RbVF6 (R-3) | ML-r2SCAN | energy separation to the next conduction band of the same spin: 0.01 eV
C12Cl18Bi2CuN6 (P21) | ML-r²SCAN+rVV10 | energy separation to the next conduction band of the same spin: 0.27 eV
Rb2CeScSe4 (P2/m) | ML-r²SCAN+rVV10 | energy separation to the next conduction band of the same spin: 0.07 eV
Ra5Ho8Mn4O21 (I4/m) | ML-r²SCAN+U | energy separation to the next conduction band of the same spin: 0.19 eV
Li4MnPtO6 (C2) | ML-r²SCAN+U | energy separation to the next conduction band of the same spin: 0.13 eV
Tl3RuF6 (C2/m) | ML-r2SCAN | energy separation to the next conduction band of the same spin: 0.54 eV
Pb4Fe(SO4)2(OH)6 (P-1) | ML-r2SCAN | energy separation to the next conduction band of the same spin: 0.15 eV
Ba2LuFeO5 (P21/c) | ML-r²SCAN+U | energy separation to the next conduction band of the same spin: 0.00 eV
ZnCrScF6 (Cc) | ML-r²SCAN+U | energy separation to the next conduction band of the same spin: 0.08 eV
Se4Ti3FeF24 (Pm) | ML-r²SCAN+U | energy separation to the next conduction band of the same spin: 0.05 eV
MnTaO4 (Pbcn) | ML-r²SCAN+U | energy separation to the next conduction band of the same spin: 0.03 eV
C16H14NiN8 (R3c) | ML-r²SCAN+rVV10 | energy separation to the next conduction band of the same spin: 0.01 eV
MgMnCu2O6 (C2/c) | ML-r²SCAN+U | energy separation to the next conduction band of the same spin: 0.02 eV
FeGeGaO6 (P-31c) | ML-r²SCAN+U | energy separation to the next conduction band of the same spin: 0.01 eV
ZnNiVO4 (C2221) | ML-r²SCAN+U+rVV10 | energy separation to the next conduction band of the same spin: 0.01 eV
Ba2GaUO6 (R-3m) | ML-r²SCAN+U | energy separation to the next conduction band of the same spin: 0.03 eV
VSbCl5 (C2/c) | ML-r²SCAN+U | energy separation to the next conduction band of the same spin: 0.10 eV
Ba4Sr2V6Cu3O24 (Pmm2) | ML-r2SCAN | energy separation to the next conduction band of the same spin: 0.03 eV
Sr3CaMn4Ag8Br24 (P-1) | ML-r²SCAN+U+rVV10 | energy separation to the next conduction band of the same spin: 0.53 eV
Mg6AmVO8 (Cmmm) | ML-r²SCAN+U | energy separation to the next conduction band of the same spin: 0.42 eV
SrMnGeO5 (P212121) | ML-r²SCAN+U | energy separation to the next conduction band of the same spin: 0.00 eV
La3ReO7 (Cmcm) | ML-r2SCAN | energy separation to the next conduction band of the same spin: 0.06 eV
Li3Sn2USe6 (C2/m) | ML-r2SCAN | energy separation to the next conduction band of the same spin: 0.00 eV
Ba2SiMoO6 (I4/mmm) | ML-r²SCAN+U | energy separation to the next conduction band of the same spin: 1.15 eV
MnVCuPO7 (Pm) | ML-r²SCAN+U | energy separation to the next conduction band of the same spin: 0.11 eV
CuVPdF6 (C2/c) | ML-r²SCAN+U | energy separation to the next conduction band of the same spin: 0.01 eV
Li4CoCdO6 (Pmmm) | ML-r²SCAN+U | energy separation to the next conduction band of the same spin: 0.12 eV
Ni9O14 (R3) | ML-r²SCAN+U | energy separation to the next conduction band of the same spin: 0.04 eV
Na3SrFe2(PO4)3 (R-3c) | ML-r²SCAN+U | energy separation to the next conduction band of the same spin: 0.02 eV
VO(H2PO4)2 (P4/ncc) | ML-r²SCAN+U | energy separation to the next conduction band of the same spin: 0.00 eV
MnSn2F6 (P21/c) | ML-r²SCAN+U | energy separation to the next conduction band of the same spin: 0.12 eV
NpHBr2 (P63/mmc) | ML-r²SCAN+rVV10 | energy separation to the next conduction band of the same spin: 0.00 eV